Surrogate-model predictions

bulk 2H-WSe2, carbon in place of one selenium atom paired with an In_W substitution by ML-HSE06 (remark: shallow levels aren't counted) -> E(-1/-2) − E_VBM 0.74 eV
bulk 2H-MoS2, single N atom replacing S directly beside the Mo monovacancy by estimated HSE06 (remark: shallow levels aren't counted) -> E(-1/-2) − E_VBM 0.9 eV